Machine-learning estimates for possibly hypothetical materials (not first-principles results).

ML-HSE run on rhombohedral HgBe₄Te₄Se [R3m, rhombohedral] finished: estimated VBM–CBM gap = 1.92 eV
ML-HSE run on triclinic Mn₄AsPO₉ [P1, triclinic] finished: estimated VBM–CBM gap = 3.52 eV
ML-HSE run on C13H22O5 [Aem2] finished: estimated VBM–CBM gap = 5.94 eV
ML-HSE run on orthorhombic Ti₃Fe₂Sb₅Te₅ [Immm, orthorhombic] finished: estimated VBM–CBM gap = 0.00 eV
ML-HSE run on orthorhombic C₆H₅CuOS [P2₁2₁2₁, orthorhombic] finished: estimated VBM–CBM gap = 2.58 eV
ML-G0W0 with spin-orbit coupling run on monoclinic K₂MgP₂S₆ [P2₁/c, monoclinic] finished: estimated VBM–CBM gap = 5.08 eV
ML-DD-r2SCANH with spin-orbit coupling run on monoclinic Na₁₂In₄Te₉S₃ [P2₁, monoclinic] finished: estimated VBM–CBM gap = 2.88 eV
ML-HSE run on orthorhombic Ra₂Ba [Pnma, orthorhombic] finished: estimated VBM–CBM gap = 0.00 eV
ML-HSE run on triclinic BaSrBWO₆ [P1̄, triclinic] finished: estimated VBM–CBM gap = 1.45 eV
ML-HSE run on orthorhombic KZrZn₂In₃Pt₂ [Pnma, orthorhombic] finished: estimated VBM–CBM gap = 0.00 eV
ML-HSE06+D3 run on trigonal CaCu₃Sb₃Pt [P3̄m1, trigonal] finished: estimated VBM–CBM gap = 0.00 eV
ML-HSE run on K2Al6Sn2Sb3As [Pm] finished: estimated VBM–CBM gap = 0.95 eV